These calculated values have been blurred a little, so none is exact

Crystal; Symmetry; System; Theory; Remark; Result
HfZrO4; Pc; complex of Ti on the Hf site and Y replacing a Hf atom, an ordered alloy; approximate HSE06; -; binding energy for E_F pinned at mid-gap -0.24 eV
monoclinic ZrO2; -; complex of F in place of one O atom and Sc at a Zr site; approximate HSE06; -; binding energy (positive if they attract) (between neutral defects) 4.63 eV
bixbyite Sc2O3; -; vacant O site beside a Zr atom occupying a Sc site; approximate HSE06; -; neutral binding energy -0.11 eV
diamond cubic Si; -; substitutional Ge on the Si site in the first coordination shell of interstitial Na; approximate HSE06; -; E_B (neutral) 0.37 eV
cubic Y2O3; -; Si_Y-O_i complex; approximate HSE06; -; binding energy of the pair in charge state +1 -0.03 eV
zinc-blende GaAs; -; As atom occupying a Ga site next to Be replacing a Ga atom; approximate HSE06; -; binding energy of the +1 complex 0.66 eV
wurtzite GaN; P63mc; complex of a Cd atom occupying a Ga site and Ge on the Ga site; approximate HSE06; -; binding energy evaluated at the valence band's top 0.05 eV
β-Ga2O3; -; nearest-neighbor pair of a vacant gallium site and a S_O substitution; approximate HSE06; "S_O–v_Ga(+3) can rearrange into a lower defect; S_O–v_Ga can rearrange into a lower defect; the host may rearrange around v_Ga(-2); v_Ga can rearrange into a lower defect"; equilibrium binding energy at mid-gap 4.6 eV